Estimated by a model fitted to DFT

Pm-3m SrTl(110) on P4/mcc NbTe4(100) by ML-r2SCAN+rVV10 → work of separation 1.14 J/m2
Pm-3m ThTe(110) on I-42d AgInSe2(101) by ML-r2SCAN+rVV10 (remark: this method failed a lab check: work of separation) → work of separation 1.42 J/m2
Pt(111) [Fm-3m] grown on Ba3As2O8(0001) [R-3m] by ML-r2SCAN+rVV10 (remark: this method failed a lab check: work of separation) → work of separation 0.6 J/m2
Re(0001) [P6_3/mmc] grown on Hf3Al3C5(0001) [P6_3/mmc] by ML-r2SCAN+rVV10 → work of separation 3.74 J/m2
Co2MnSi(111) [Fm-3m] grown on Co(110) [Fm-3m] by ML-r2SCAN+rVV10 → work of separation 5.05 J/m2
P213 CoSi(100) on Fm-3m LiF(100) by ML-r2SCAN+rVV10 (remark: this method failed a lab check: work of separation) → work of separation 0.36 J/m2
BaNbO3(100) [Pm-3m] grown on BiOI(001) [P4/nmm] by ML-r2SCAN+rVV10 (remark: this method failed a lab check: work of separation) → work of separation 1.09 J/m2
BaNb4O6(001) [P4/mmm] grown on RbGeI3(100) [Pm-3m] by ML-r2SCAN+rVV10 (remark: this method failed a lab check: work of separation) → work of separation 0.52 J/m2